Learned estimates of DFT results for known or invented materials:

manganese gallium phosphide (MnGaP2) in No. 164 by ML-r2SCAN → interband ε2 (0.5 eV) 31.4
La3YIr2 in R-3m by ML-r2SCAN → interband ε2 (0.5 eV) 47
Mg4Al8CrCu2Rh8 in No. 65 by ML-r2SCAN → interband ε2 (0.5 eV) 56
Hf5MnSn2 in I4/mcm by ML-r2SCAN → interband ε2 (0.5 eV) 66
niobium selenide (NbSe4) in No. 124 by ML-r2SCAN+rVV10 → interband ε2 (0.5 eV) 5.7
tantalum oxide (Ta7O3) in No. 86 by ML-r2SCAN → interband ε2 (0.5 eV) 66
Y-Pt-Al compound Y2PtAl5 in No. 63 by ML-r2SCAN → interband ε2 (0.5 eV) 64
Si3PtO in Cmcm by ML-r2SCAN → interband ε2 (0.5 eV) 19.9
scandium germanide (ScGe3) in No. 65 by ML-r2SCAN → interband ε2 (0.5 eV) 86
plutonium copper germanide (Pu4CuGe3) in No. 25 by ML-r2SCAN → interband ε2 (0.5 eV) 40.1
VRu2Rh8 in C2/m by ML-r2SCAN → interband ε2 (0.5 eV) 242
Zr-Ni-Ir compound ZrNi2Ir in No. 166 by ML-r2SCAN → interband ε2 (0.5 eV) 58
barium iron antimonide (BaFe4Sb2) in No. 166 by ML-r2SCAN → interband ε2 (0.5 eV) 26.6
Ba-Sc-Re-Sn compound Ba6ScRe3Sn4 in No. 8 by ML-r2SCAN → interband ε2 (0.5 eV) 15.9
Y-Ga-Mo compound YGa4Mo in No. 12 by ML-r2SCAN → interband ε2 (0.5 eV) 40.2
yttrium gold silicide (Y6AuSi5) in No. 65 by ML-r2SCAN → interband ε2 (0.5 eV) 41.8
Mn-Zn-Pt-Rh compound Mn5Zn3Pt2Rh2 in No. 143 by ML-r2SCAN → interband ε2 (0.5 eV) 68
La6Sn2TeSe3 in No. 12 by ML-r2SCAN+rVV10 → interband ε2 (0.5 eV) 10.9
Sr-In-Au compound Sr3InAu8 in No. 166 by ML-r2SCAN → interband ε2 (0.5 eV) 86
bismuth gold telluride (BiAuTe2) in No. 123 by ML-r2SCAN → interband ε2 (0.5 eV) 74
Ag5Au5Fe2 in C2/m by ML-r2SCAN → interband ε2 (0.5 eV) 119
Sc2Ti2Ge3 in Cmcm by ML-r2SCAN → interband ε2 (0.5 eV) 44.5
Y2Mn4FeRhO2 in No. 1 by ML-r2SCAN → interband ε2 (0.5 eV) 35.9
Hf-Ni-Mn-Sn compound Hf3Ni2MnSn3 in No. 107 by ML-r2SCAN → interband ε2 (0.5 eV) 32.2
La4AsPS2 in No. 10 by ML-r2SCAN → interband ε2 (0.5 eV) 5.5
YPt2 in Cmcm by ML-r2SCAN → interband ε2 (0.5 eV) 42.7
La-Au-Ag compound LaAuAg in No. 187 by ML-r2SCAN → interband ε2 (0.5 eV) 56
Zr-Rh-Pt compound ZrRhPt6 in No. 123 by ML-r2SCAN → interband ε2 (0.5 eV) 93
Sc-Ni-In compound Sc5NiIn4 in No. 123 by ML-r2SCAN → interband ε2 (0.5 eV) 46
manganese silver arsenide (MnAgAs) in No. 129 by ML-r2SCAN → interband ε2 (0.5 eV) 8.6
Sr-Y-Ag compound SrY2Ag3 in No. 123 by ML-r2SCAN → interband ε2 (0.5 eV) 79
SrNiBBi in P4/nmm by ML-r2SCAN → interband ε2 (0.5 eV) 29.1